monoclinic Sr4Sc4O11 in Pm by ML-r2SCAN -> longitudinal sound velocity v_L 6.91 km s⁻¹
Ti3V2Co5W10 in Fm-3m by ML-r2SCAN -> longitudinal sound velocity v_L 5.36 km s⁻¹